* monoclinic Li(ClO4)2(OH)·H2O (P21/c): ML-HSE06 estimated band gap 8.01 eV
* AgFe (Fd-3m), Ag and Fe on each other's sites, charge: 0: ML-r2SCAN energy to exchange two nearby atoms 0.07 eV
* monoclinic Rh2LaSi2 (P21/c): ML-r2SCAN estimated band gap 0.00 eV
* tetragonal ThCaLi2Se4 (I-4m2): ML-r2SCAN mean electron effective mass 0.58 m_e
* hexagonal Ta2GaC (0001) on an orthorhombic AlGaN2 (110) [wurtzite (10-10)] substrate, coincidence cell 2: ML-r2SCAN+rVV10 with HSE06 band edges (remark: this method failed a lab check) electron barrier 1.57 eV
* face-centered cubic palladium, Fe at infinite dilution: ML-r2SCAN heat of solution from its element -0.81 eV
* monoclinic OsPb15Se24 (P21/c): ML-r2SCAN+rVV10 formation energy -0.43 eV/atom
* ZnP4 (P41212), S on P's site, in the growth that favours it most: ML-r2SCAN with HSE06 band edges (remark: further charges may be stable) formation energy with Fermi level in mid gap 1.12 eV
* Ge/AlxGa1−xAs (x = 0.8125) heterojunction on a (001) GaAs substrate: ML-HSE06 + SOC (remark: this method failed a lab check) hole barrier from the first layer into the second 1.11 eV
* monolayer WSi2N4 on In(101): ML-r2SCAN+rVV10 with HSE06 band edges (remark: this method failed a lab check) electron barrier 0.76 eV
* monoclinic RbSbO3 (Pm): ML-r2SCAN formation energy -1.68 eV/atom
* tetragonal RaBrF (P4/nmm): ML-r2SCAN+rVV10 formation energy -3.41 eV/atom
* cubic Co3ZnTe4 (P-43m), neutral Te vacancy, Te-rich: ML-r2SCAN formation energy 3.22 eV
* In0.4375Ga0.5625As0.5P0.5/Al0.25Ga0.75As0.4375P0.5625 heterojunction on a (001) GaAs substrate: ML-HSE06 + SOC (remark: this method failed a lab check) hole barrier from the first layer into the second 0.17 eV
* tetragonal Ga7Ag16SbB8S32 (I-4), (102)-oriented surface: ML-r2SCAN surface energy 0.33 J/m2
* GaAs/In0.375Ga0.625As on GaAs(110): ML-HSE06 + SOC (remark: this method failed a lab check) electron barrier from the first layer into the second -0.26 eV
* hexagonal NbSe2 (0001) on a zinc-blende ZnTe (110) substrate: ML-r2SCAN+rVV10 with HSE06 band edges (remark: this method failed a lab check) electron barrier 1.94 eV
* tetragonal Ba2OTe (P4/nmm), H interstitial, in the growth that favours it most: ML-r2SCAN+rVV10 with HSE06 band edges (remark: further charges may be stable) formation energy with Fermi level in mid gap 0.57 eV
* orthorhombic lanthanum(III) molybdate (Pbcn), Mo-on-La antisite: ML-HSE06 (remark: further charges may be stable) transition level above valence band (+1/0) 3.31 eV
* hexagonal CuLaAs (P-62m), (11-21)-oriented surface: ML-r2SCAN+rVV10 surface energy 1.06 J/m2
* tetragonal ScAg2BS4 (I-4), S vacancy, in the growth that favours it most: ML-r2SCAN with HSE06 band edges (remark: further charges may be stable) formation energy with Fermi level in mid gap 2.56 eV
* triclinic CHO (P-1): ML-r2SCAN+rVV10 estimated band gap 3.26 eV
* orthorhombic Ti2GdTlO6 (Pmc21), (100)-oriented surface: ML-r2SCAN ionization energy 5.32 eV
* Si27H36C9N4 (P1), (101) surface: ML-r2SCAN surface energy 0.15 J/m2